## ZrAgKSe3 [Cmcm]
ML-r2SCAN+rVV10 results
remark: without LO-TO splitting
highest zone-center phonon frequency: 222 cm-1

## InNaRb2Cl6 [Fm-3m]
ML-r2SCAN+rVV10 results
mean electron effective mass: 0.50 m_e